Calculated results with some random noise added

crystal & symmetry & system & functional & remark & result \\
\hline
zinc-blende InP & F-43m & S on P's site next to interstitial H & approximate HSE06 hybrid DFT & - & binding energy (positive if they attract) (S_P(+1) + H_i(-1) → S_P–H_i(0)) 0.52 eV \\
diamond cubic elemental silicon & - & substitutional P complexed with substitutional S (P_Si–S_Si) & approximate HSE06 hybrid DFT & - & binding energy (positive if they attract) (P_Si(+1) + S_Si(0) + e⁻ → P_Si–S_Si(0)) 1.57 eV \\
disilicon dinitride oxide (Si₂N₂O) & Cmc2₁ & Al replacing Si complexed with an O vacancy (Al_Si–V_O) & approximate HSE06 hybrid DFT & - & binding energy (positive if they attract) (Al_Si(-1) + v_O(0) → Al_Si–v_O(-1)) 0.34 eV \\
α-quartz silicon(IV) oxide & P3₂21 & Ga replacing Si complexed with Zr replacing Si (Ga_Si–Zr_Si) & approximate HSE06 hybrid DFT & - & binding energy (positive if they attract) (between neutral defects) -0.11 eV \\
baddeleyite (zirconium(IV) oxide) & - & Hf replacing Zr complexed with Si replacing Zr (Hf_Zr–Si_Zr) & approximate HSE06 hybrid DFT & some electrons of Hf_Zr–Si_Zr(-2) may be the host's own; some electrons of Si_Zr(-2) may be the host's own & binding energy (positive if they attract) (Hf_Zr(0) + Si_Zr(-2) → Hf_Zr–Si_Zr(-2)) 0.16 eV \\
baddeleyite-type hafnium(IV) oxide & - & In replacing Hf complexed with N replacing O (In_Hf–N_O) & approximate HSE06 hybrid DFT & - & binding energy (positive if they attract) (between neutral defects) 1.77 eV \\
indium gallium zinc oxide (InGaZnO₄) & P2/m & Hf replacing In complexed with Mg replacing Zn (Hf_In–Mg_Zn), alloy with ordered site occupancy & approximate HSE06 hybrid DFT & - & binding energy (positive if they attract) (Hf_In(+1) + Mg_Zn(0) → Hf_In–Mg_Zn(+1)) 0.13 eV \\
zinc-blende cadmium(II) telluride & F4̄3m & Na replacing Cd complexed with P replacing Te (Na_Cd–P_Te) & approximate HSE06 hybrid DFT & - & binding energy (positive if they attract) (Fermi level at mid-gap) -0.43 eV \\
2H-WSe2 & P63/mmc & Cl on Se's site next to interstitial H & approximate HSE06 hybrid DFT & - & binding energy (positive if they attract) (Cl_Se(0) + H_i(0) + e⁻ → Cl_Se–H_i(-1)) 0.94 eV \\
c-diindium trioxide & - & Ge replacing In complexed with Zr replacing In (Ge_In–Zr_In) & approximate HSE06 hybrid DFT & - & binding energy (positive if they attract) (between neutral defects) 0 eV \\
wurtzite zinc monoxide & P6₃mc & Cu replacing Zn complexed with a Zn vacancy (Cu_Zn–V_Zn) & approximate HSE06 hybrid DFT & - & binding energy (positive if they attract) (Cu_Zn(0) + v_Zn(+1) → Cu_Zn–v_Zn(+1)) 0 eV \\
wurtzite AlN & P63mc & Hf on Al's site next to Zr on Al's site & approximate HSE06 hybrid DFT & - & binding energy (positive if they attract) (Hf_Al(+1) + Zr_Al(0) → Hf_Al–Zr_Al(+1)) 0.93 eV \\
A-lanthanum sesquioxide & - & N replacing O complexed with a La vacancy (N_O–V_La) & approximate HSE06 hybrid DFT & the host may rearrange around N_O–v_La(0); the host may rearrange around v_La(0) & binding energy (positive if they attract) (between neutral defects) 3.52 eV \\
diamond-cubic germanium & Fd3̄m & substitutional B complexed with substitutional B (B_Ge–B_Ge) & approximate HSE06 hybrid DFT & - & binding energy (positive if they attract) (Fermi level at the valence band's top) -0.49 eV \\
monoclinic gallium sesquioxide & - & Sn replacing Ga complexed with Zn replacing Ga (Sn_Ga–Zn_Ga) & approximate HSE06 hybrid DFT & - & binding energy (positive if they attract) (Sn_Ga(+1) + Zn_Ga(+1) → Sn_Ga–Zn_Ga(+2)) -0.22 eV \\
theta-aluminum(III) oxide & C2/m & Ga replacing Al complexed with Si replacing Al (Ga_Al–Si_Al) & approximate HSE06 hybrid DFT & - & binding energy (positive if they attract) (Ga_Al(0) + Si_Al(-1) → Ga_Al–Si_Al(-1)) 0.51 eV \\
rhombohedral lanthanum aluminium oxide & - & Mg replacing Al complexed with Sr replacing La (Mg_Al–Sr_La) & approximate HSE06 hybrid DFT & the host may rearrange around Mg_Al–Sr_La(+2) & binding energy (positive if they attract) (Mg_Al(+2) + Sr_La(0) → Mg_Al–Sr_La(+2)) 0.35 eV \\
molybdenite (moly disulfide) & P6₃/mmc & F replacing S complexed with F replacing S (F_S–F_S) & approximate HSE06 hybrid DFT & - & binding energy (positive if they attract) (between neutral defects) 0.22 eV \\
4H-SiC & P63mc & Al on Si's site next to interstitial C & approximate HSE06 hybrid DFT & - & binding energy (positive if they attract) (Al_Si(-1) + C_i(+2) → Al_Si–C_i(+1)) 1.35 eV \\
hexagonal boron nitride & - & Al replacing B complexed with B on the N site (Al_B–B_N) & approximate HSE06 hybrid DFT & - & binding energy (positive if they attract) (Al_B(0) + B_N(0) → Al_B–B_N(0)) 0.87 eV \\
wurtzite gallium mononitride & - & As replacing N complexed with a F interstitial (As_N–Fᵢ) & approximate HSE06 hybrid DFT & As_N–F_i can rearrange into a lower defect; the host may rearrange around As_N–F_i(+3); F_i can rearrange into a lower defect & binding energy (positive if they attract) (As_N(+1) + F_i(+1) + h⁺ → As_N–F_i(+3)) 2.71 eV \\
diamond (carbon) & - & substitutional B complexed with substitutional B (B_C–B_C) & approximate HSE06 hybrid DFT & - & binding energy (positive if they attract) (B_C(-1) + B_C(-1) + h⁺ → B_C–B_C(-1)) 0.16 eV \\
zinc-blende SiGe & F-43m & C on Si's site next to C on Si's site, an ordered alloy & approximate HSE06 hybrid DFT & C_Si–C_Si can rearrange into a lower defect; C_Si(0) can rearrange into a lower defect & binding energy (positive if they attract) (between neutral defects) -0.29 eV \\
calcium difluoride (CaF₂) & Fm3̄m & O replacing F complexed with a F self-interstitial (O_F–Fᵢ) & approximate HSE06 hybrid DFT & O_F–F_i(+2) has rearranged away from the named sites; the host may rearrange around O_F(+2) & binding energy (positive if they attract) (O_F(+2) + F_i(0) → O_F–F_i(+2)) 0.96 eV \\
periclase (magnesium monoxide) & - & Li replacing Mg complexed with Ti replacing Mg (Li_Mg–Ti_Mg) & approximate HSE06 hybrid DFT & - & binding energy (positive if they attract) (Li_Mg(-1) + Ti_Mg(+1) → Li_Mg–Ti_Mg(0)) 0.61 eV \\
gallium(III) antimonide-I & - & Ga vacancy complexed with a H interstitial (V_Ga–Hᵢ) & approximate HSE06 hybrid DFT & - & binding energy (positive if they attract) (between neutral defects) 2.28 eV \\
zinc-blende GaAs & F-43m & N on As's site next to interstitial H & approximate HSE06 hybrid DFT & - & binding energy (positive if they attract) (N_As(0) + H_i(+1) + e⁻ → N_As–H_i(0)) 1.12 eV \\
β-trisilicon tetranitride & - & Si on the N site complexed with Ti replacing Si (Si_N–Ti_Si) & approximate HSE06 hybrid DFT & - & binding energy (positive if they attract) (Si_N(+2) + Ti_Si(0) + h⁺ → Si_N–Ti_Si(+3)) 3.24 eV \\